Machine-learning estimates, not calculations

We ran ML-estimated HSE06 hybrid DFT on Ag on Al's site next to Be on Al's site in α-Al2O3 in R-3c and found that its pair binding energy (energy cost of separating the pair) for Ag_Al⁰ + Be_Al⁺¹ -> (Ag_Al–Be_Al)⁺¹ is 0.9 eV.
We ran ML-estimated HSE06 hybrid DFT on C on B's site next to interstitial Li in BN in F-43m (remark: shallow levels aren't counted) and found that its (-2/0) defect level above the top of the valence band is 5.77 eV.
We ran surrogate HSE06 hybrid DFT on a defect pair of a strontium atom occupying a molybdenum lattice site and a tellurium atom occupying a sulfur lattice site (Sr_Mo–Te_S) in molybdenite (molybdenum disulfide) in #194 and found that its pair binding energy (energy cost of separating the pair) for Sr_Mo⁰ + Te_S⁰ + h⁺ -> (Sr_Mo–Te_S)⁺¹ is 0.66 eV.
When a defect pair of an indium atom occupying a tungsten lattice site and a tungsten-on-selenium antisite defect (In_W–W_Se) in 2H-tungsten diselenide is calculated with estimated HSE06 hybrid DFT (remark: shallow levels aren't counted), the (0/+1) defect level above the top of the valence band is 0.02 eV.
We ran ML-estimated HSE06 hybrid DFT on a defect pair of an aluminum atom occupying a tungsten lattice site and a nitrogen atom occupying a sulfur lattice site (Al_W–N_S) in 2H-tungsten disulfide in #194 and found that its pair binding energy (energy cost of separating the pair) for Al_W⁻² + N_S⁻¹ -> (Al_W–N_S)⁻³ is -0.75 eV.
We ran estimated HSE06 hybrid DFT on Ni_i diffusion in GaP (gallium phosphide) in #216 (zinc-blende, q=+1) and found that its migration barrier is 0.37 eV.
When a defect pair of an interstitial chlorine atom and an interstitial cobalt atom (Cl_i–Co_i) in silicon-I is calculated with surrogate HSE06 hybrid DFT (remark: shallow levels aren't counted), the (+1/+2) defect level above the top of the valence band is 0.57 eV.
When a defect pair of a barium atom occupying a gallium lattice site and a silicon atom occupying an antimony lattice site (Ba_Ga–Si_Sb) in zincblende gallium antimonide in #216 is calculated with ML-estimated HSE06 hybrid DFT, the pair binding energy (energy cost of separating the pair) for neutral defects is 0.22 eV.
We ran estimated HSE06 hybrid DFT on a defect pair of a molybdenum atom occupying a cadmium lattice site and a niobium atom occupying a cadmium lattice site (Mo_Cd–Nb_Cd) in zincblende cadmium telluride in #216 and found that its pair binding energy (energy cost of separating the pair) for neutral defects is -0.02 eV.
We ran ML-estimated HSE06 hybrid DFT on a defect pair of an indium atom occupying a silicon lattice site and an interstitial copper atom (In_Si–Cu_i) in zincblende Si0.5Ge0.5 (chemically ordered alloy) and found that its pair binding energy (energy cost of separating the pair) for n-type limit, EF = Ec is 0.29 eV.
When a defect pair of a carbon atom occupying an oxygen lattice site and a fluorine atom occupying an oxygen lattice site (C_O–F_O) in cuprite (cuprous oxide) is calculated with ML-estimated HSE06 hybrid DFT, the pair binding energy (energy cost of separating the pair) for C_O⁰ + F_O⁺¹ -> (C_O–F_O)⁺¹ is 0.1 eV.
When Nb migration by the vacancy mechanism in GaN in P63mc (wurtzite, on Ga's site, paired with a vacancy of Ga, charge -2) is calculated with ML-r2SCAN meta-GGA, the migration barrier is 2.51 eV.
When a defect pair of a barium atom occupying a zirconium lattice site and a chlorine atom occupying an oxygen lattice site (Ba_Zr–Cl_O) in monoclinic zirconia is calculated with ML-HSE06 hybrid DFT, the pair binding energy (energy cost of separating the pair) for Fermi level at the host's own trapped hole's level is 0.6 eV.
We ran ML-r2SCAN meta-GGA on diffusion of titanium-site chromium via titanium vacancies in TiC (titanium carbide) in #225 (rock-salt) and found that its migration barrier is 4.74 eV.
When a defect pair of a missing arsenic atom and an interstitial chlorine atom (v_As–Cl_i) in CuAu-type In0.5Ga0.5As (chemically ordered alloy) is calculated with ML-HSE06 hybrid DFT (remark: shallow levels aren't counted), the (+1/+2) defect level above the top of the valence band is 0.17 eV.
We ran ML-estimated HSE06 hybrid DFT on Zn on In's site next to interstitial C in bixbyite In2O3 in Ia-3 and found that its pair binding energy (energy cost of separating the pair) for Zn_In⁻¹ + C_i⁺² -> (Zn_In–C_i)⁺¹ is 1.87 eV.